Surrogate-model predictions

compound, space group, case, method, remark, result
HfO2, Pca21, "Mg on Hf's site next to interstitial vanadium (V, which isn't a vacancy)", ML-DFT-HSE06, shallow levels aren't counted, transition level above valence band (-1/-2) 4.75 eV
germanium, -, complex of Sn replacing a Ge atom and a C interstitial, ML-estimated HSE06, shallow levels aren't counted, location of ε(0/-1) above the valence band edge 0.72 eV
c-Si, -, Co interstitial paired with a Fe atom at an interstitial site, ML-estimated HSE06, shallow levels aren't counted, transition level above valence band (+2/+1) 0.27 eV
hexagonal La2O3, -, first-neighbour pair formed by substitutional C on the La site and one C atom in place of a host O atom, surrogate HSE06, shallow levels aren't counted, ε(-5/-7) − E_V 5 eV
tetragonal SrTiO3, -, complex of a Sb atom occupying a Sr site and an O atom at an interstitial site, estimated HSE06, shallow levels aren't counted, transition level above valence band (+3/+1) 1.78 eV
cubic Y2O3, Ia-3, Mo_Y-Se_O pair, ML-HSE06, shallow levels aren't counted, ε(0/-1) referenced to the valence band edge 4.84 eV
C, Fd-3m, complex of the Be-on-C substitution and an interstitial K atom at nearest-neighbour separation, ML-HSE06, shallow levels aren't counted, E(+1/0) − E_VBM 0.87 eV
rhombohedral LaAlO3, -, substitutional C on the Al sublattice paired with a S atom occupying an O site, surrogate HSE06, shallow levels aren't counted, transition level above valence band (+3/+1) 1.59 eV
zinc-blende SiGe, F-43m, "P on Ge's site next to W on Si's site, an ordered alloy", estimated HSE06, shallow levels aren't counted, "+2/+1 level, VBM-referenced 0.07 eV"
alpha-quartz GeO2, P3121, Li_i interstitial beside titanium replacing a germanium atom, ML-predicted HSE06, shallow levels aren't counted, energy of the +1/-1 transition above the valence band top 4.82 eV
cubic BAs, -, nearest-neighbour configuration of an extra Na atom between lattice sites and the Cr interstitial, surrogate HSE06, shallow levels aren't counted, (+2/+1) level measured from the valence band maximum 0.61 eV
4H-SiC, -, P in place of one Si atom paired with a Be atom at an interstitial site, ML-estimated HSE06, shallow levels aren't counted, ε(+3/+1) referenced to the valence band edge 1.29 eV
monoclinic ZrO2, -, Be on Zr's site next to S on O's site, ML-estimated HSE06, shallow levels aren't counted, (+4/+2) level measured from the valence band maximum 1.6 eV
alpha-Al2O3, -, Fe occupying one Al site and the F-on-O substitution side by side, ML-HSE06, shallow levels aren't counted, transition level above valence band (+2/+1) 0.63 eV
bixbyite In2O3, -, sulfur on the oxygen site paired with substitutional tantalum on the indium sublattice, ML-HSE06, shallow levels aren't counted, transition level above valence band (+8/+4) 0.35 eV
GaN, -, interstitial vanadium atom adjacent to a Ge atom occupying a Ga lattice site, surrogate HSE06 hybrid DFT, shallow levels aren't counted, (4+/3+) defect level above the top of the valence band 0.76 eV
zircon-type HfSiO4, -, Cu on Si's site next to Te on O's site, ML-predicted HSE06, shallow levels aren't counted, ε(+3/+2) above the valence band maximum 1.35 eV
α-quartz SiO2, -, Li on the Si sublattice and interstitial Si on neighbouring sites, ML-estimated HSE06, shallow levels aren't counted, thermodynamic 0/-1 level above the valence band 3.89 eV
ZrSiO4, I41/amd, Lu on Si's site next to W on Zr's site, ML-predicted HSE06, shallow levels aren't counted, ε(0/-1) referenced to the valence band edge 4.29 eV
2H-WSe2, -, Mo_W substitutional defect directly beside the Zr-on-W substitution, ML-estimated HSE06, shallow levels aren't counted, position of the 0/-1 level above the VBM 0.2 eV
bulk 2H-MoS2, -, As_Mo-Fe_Mo complex, ML-HSE06, shallow levels aren't counted, (0/-1) level measured from the valence band maximum 0.33 eV
cubic BN, -, "nearest-neighbor pair of an extra, interstitial Cr atom and F in place of one N atom", ML-predicted HSE06, shallow levels aren't counted, "0/-1 level, VBM-referenced 4.92 eV"
CuAu-I ordered InGaAs2, P-4m2, "extra, interstitial Mn atom beside C substituting for In, an ordered alloy", estimated HSE06, shallow levels aren't counted, position of the +1/0 level above the VBM 0.59 eV
zinc-blende GaSb, F-43m, S atom occupying a Sb site paired with a Ni atom at an interstitial site, ML-predicted HSE06, shallow levels aren't counted, +1/-1 thermodynamic level (from VBM) 0.67 eV
InGaZnO4, P2/m, "W-on-Ga substitution directly beside N substituting for O, an ordered alloy", surrogate HSE06, shallow levels aren't counted, location of ε(+7/+2) above the valence band edge 0.35 eV
zinc-blende GaAs, F-43m, "extra, interstitial Co atom beside substitutional Te on the As sublattice", ML-estimated HSE06, shallow levels aren't counted, position of the +2/0 level above the VBM 1.28 eV
zinc-blende GaP, F-43m, Mn occupying one Ga site and the Li interstitial on neighbouring sites, ML-HSE06, shallow levels aren't counted, "0/-1 level, VBM-referenced 1.72 eV"
w-AlN, -, Sb on the Al sublattice next to Ta occupying one Al site, ML-predicted HSE06, shallow levels aren't counted, (-1/-2) level measured from the valence band maximum 5.33 eV
β-Ga2O3, -, Al on the Ga sublattice and a single Cl interstitial on neighbouring sites, ML-HSE06, shallow levels aren't counted, transition level for 0/-1 relative to the VBM 3.57 eV
2H-WS2, P63/mmc, Cu on W's site next to Sn on W's site, ML-predicted HSE06, shallow levels aren't counted, -1/-2 level relative to the VBM 0.66 eV
fluorite CaF2, -, La on Ca's site next to interstitial N, ML-estimated HSE06, shallow levels aren't counted, +2/+1 charge-state transition energy above the VBM 3.1 eV
"Hf0.5Zr0.5O2 in hafnia's polar orthorhombic form, with Hf and Zr in alternate (001) planes", -, N_O-Cu_i complex, surrogate HSE06, shallow levels aren't counted, position of the 0/-2 level above the VBM 5.02 eV